Surrogate-model predictions

Compound & Symmetry & System & Theory & Result \\
\hline
monoclinic HfO2 & - & substitutional Mg impurity at the Hf site paired with a substitutional Re impurity at the Hf site (Mg_Hf–Re_Hf) & ML-HSE06 & E_bind (Mg_Hf²⁻ + Re_Hf⁻ -> (Mg_Hf-Re_Hf)³⁻, energy released on pairing) -0.27 eV \\
theta-Al2O3 & C2/m & C on O's site next to a vacancy of O & ML-predicted HSE06 & E_bind (C_O⁰ + V_O⁺ -> (C_O-V_O)⁺, energy released on pairing) 1.69 eV \\
cubic BAs & F-43m & substitutional Fe impurity at the B site paired with a substitutional Fe impurity at the B site (Fe_B–Fe_B) & surrogate HSE06 & E_bind (Fermi level at the conduction band minimum, energy released on pairing) -0.28 eV \\
alpha-SnO & P4/nmm & C on Sn's site next to interstitial Li & estimated HSE06 & E_bind (Fermi level in the middle of the gap, energy released on pairing) 0.68 eV \\
GaSb & - & substitutional Lu impurity at the Ga site paired with a Sb monovacancy (Lu_Ga–V_Sb) & surrogate HSE06 & E_bind (Lu_Ga⁰ + V_Sb⁺ -> (Lu_Ga-V_Sb)⁺, energy released on pairing) 0.61 eV \\
bixbyite Y2O3 & - & substitutional Se impurity at the O site paired with a substitutional Si impurity at the Y site (Se_O–Si_Y) & ML-estimated HSE06 & E_bind (Se_O⁰ + Si_Y²⁻ -> (Se_O-Si_Y)²⁻, energy released on pairing) 1.35 eV \\
monoclinic ZrO2 & P21/c & vacancy of Zr next to interstitial F & surrogate HSE06 & E_bind (neutral defects, energy released on pairing) 0.59 eV \\
zircon-type HfSiO4 & - & substitutional Ge impurity at the Hf site paired with a substitutional Re impurity at the Hf site (Ge_Hf–Re_Hf) & estimated HSE06 & E_bind (Ge_Hf²⁻ + Re_Hf²⁻ -> (Ge_Hf-Re_Hf)⁴⁻, energy released on pairing) -0.69 eV \\